Source of all values: a machine-learned model estimating the named method's output, not calculations or measurements. Some random noise has been added.

Method: ML-r²SCAN+rVV10; property: interfacial work of separation (both surfaces relaxed, impurity retained by the one that binds it more strongly); structure: the CuZn(110)/GaN(10$\bar{1}$0) (wurtzite type) interface after the addition of Cl impurities at 9.1e14 cm⁻² (remark: this method failed its lab check); value: 0.5 J/m^2.
Our ML-HSE estimate of the neutral-interstitial binding energy for a single InV defect in diamond cubic Si (Fd-3m) with a single Al interstitial attached is 4.5 eV.
Within ML-r²SCAN, the interface segregation energy (lowest-energy interface site minus semiconductor bulk site) for Sb on the Si sublattice at an interface site in the NbNi$_3$/Si(001) stack (remark: an idealized interface) comes to about -0.8 eV.
We report the ML-r²SCAN relaxed separation work for a film of AgMg(110) on Mg-terminated MgB$_2$(0001) (aluminium diboride type) with F impurities at 6.7e14 cm⁻² at the interface (remark: not checked against measurements) as 1.09 J/m^2.
If ML-HSE is used for Be on Ge's site next to Cu on Si's site in zinc-blende SiGe (F-43m, an ordered alloy), the resulting pair binding energy for neutral pair from neutral constituents (isolated defects minus complex) is 0.4 eV.
With ML-r²SCAN, the best-site segregation energy for an interstitial Ta atom sitting between the Ti$_3$Au film and the Si(001) surface (remark: an idealized interface) is -2.84 eV.
ML-HSE | Bi on S's site next to interstitial Au in 2H-MoS2 (P63/mmc) | binding energy of the complex (positive if bound) for neutral pair from neutral constituents | 0.4 eV
In the case of the NbCo$_2$Ga/Si(001) interface with P on a host lattice site (remark: an idealized interface), the dopant segregation energy (positive if the dopant prefers the semiconductor interior to every interface site) from ML-r²SCAN is -0.7 eV.
